Surrogate-model predictions

crystal & space group & system & functional & remark & result \\
\hline
GaN (gallium mononitride) & - & complex of a tellurium atom occupying a nitrogen lattice site and a gallium self-interstitial (Te$_\text{N}$–Ga$_\text{i}$) & surrogate HSE06 & shallow levels aren't counted & (+/2+) defect level above the top of the valence band 3.03 eV \\
monoclinic hafnium(IV) oxide & P2$_{1}$/c & complex of an iron atom occupying a hafnium lattice site and a titanium atom occupying a hafnium lattice site (FeHf–TiHf) & ML-predicted HSE06 & - & association energy (energy released on pairing) for Fe$_\text{Hf}^{2-}$ + Ti$_\text{Hf}^{0}$ -> (Fe$_\text{Hf}$–Ti$_\text{Hf}$)$^{2-}$ 0.21 eV \\
diamond cubic Si & Fd-3m & interstitial Ni next to interstitial vanadium (V, which isn't a vacancy) & surrogate HSE06 & shallow levels aren't counted & (+/2+) defect level below the bottom of the conduction band 0.85 eV \\
AlN (aluminium nitride) & - & complex of an oxygen atom occupying a nitrogen lattice site and an oxygen atom occupying a nitrogen lattice site (ON–ON) & ML-estimated HSE06 & - & association energy (energy released on pairing) for O$_\text{N}^{-}$ + O$_\text{N}^{+}$ -> (O$_\text{N}$–O$_\text{N}$)$^{0}$ 1.17 eV \\
InGaZnO$_{4}$ (indium gallium zinc oxide) & P2/m & complex of a fluorine atom occupying an oxygen lattice site and a zirconium atom occupying a zinc lattice site (FO–ZrZn), ordered mixed crystal & ML-HSE06 & - & association energy (energy released on pairing) for F$_\text{O}^{+}$ + Zr$_\text{Zn}^{2+}$ + 2 e⁻ -> (F$_\text{O}$–Zr$_\text{Zn}$)$^{+}$ -0.66 eV \\
bixbyite In2O3 & Ia-3 & Ca on In's site next to Ti on In's site & estimated HSE06 & - & association energy (energy released on pairing) for neutral pair from neutral constituents 2.56 eV \\
alpha-quartz SiO2 & P3221 & P on O's site next to S on O's site & ML-predicted HSE06 & shallow levels aren't counted & (2+/3+) defect level above the top of the valence band 0.64 eV \\
zincblende boron nitride & F$\bar{4}$3m & Co$_\text{i}$ migration, charge state +1 & surrogate r²SCAN & - & migration barrier 1.32 eV \\
GaP (gallium monophosphide) & - & Au$_\text{i}$ migration, charge state +1 & ML-estimated HSE06 & - & migration barrier 0.51 eV \\
α-aluminum(III) oxide & R$\bar{3}$c & complex of a hafnium atom occupying an aluminum lattice site and a sodium interstitial defect (Hf$_\text{Al}$–Na$_\text{i}$) & surrogate HSE06 & - & association energy (energy released on pairing) for neutral pair from neutral constituents 2.16 eV \\
m-zirconium(IV) oxide & - & complex of an arsenic atom occupying a zirconium lattice site and a lithium atom occupying a zirconium lattice site (AsZr–LiZr) & estimated HSE06 & - & association energy (energy released on pairing) for As$_\text{Zr}^{3-}$ + Li$_\text{Zr}^{3-}$ -> (As$_\text{Zr}$–Li$_\text{Zr}$)$^{6-}$ -1.1 eV \\
4H-carborundum & - & complex of a chromium atom occupying a silicon lattice site and an iron interstitial defect (Cr$_\text{Si}$–Fe$_\text{i}$) & ML-estimated HSE06 & - & association energy (energy released on pairing) for Cr$_\text{Si}^{-}$ + Fe$_\text{i}^{0}$ -> (Cr$_\text{Si}$–Fe$_\text{i}$)$^{-}$ 0.85 eV \\
MgO (magnesium monoxide) & - & complex of an aluminum atom occupying a magnesium lattice site and a selenium atom occupying an oxygen lattice site (AlMg–SeO) & ML-HSE06 & - & association energy (energy released on pairing) for neutral pair from neutral constituents 0.3 eV \\
GaAs (gallium monoarsenide) & - & complex of arsenic on the gallium site and an indium atom occupying a gallium lattice site (AsGa–InGa) & ML-estimated HSE06 & shallow levels aren't counted & (0/+) defect level above the top of the valence band 0.81 eV \\
anatase titanium(IV) oxide & - & complex of an iron atom occupying a titanium lattice site and a strontium atom occupying a titanium lattice site (FeTi–SrTi) & ML-predicted HSE06 & shallow levels aren't counted & (2−/−) defect level above the top of the valence band 1.57 eV \\
fluorite calcium difluoride & - & complex of an yttrium atom occupying a calcium lattice site and a vanadium interstitial defect & ML-estimated HSE06 & - & association energy (energy released on pairing) for Y$_\text{Ca}^{+}$ + vanadium$_\text{i}^{0}$ -> (Y$_\text{Ca}$–vanadium$_\text{i}$)$^{+}$ 0.37 eV \\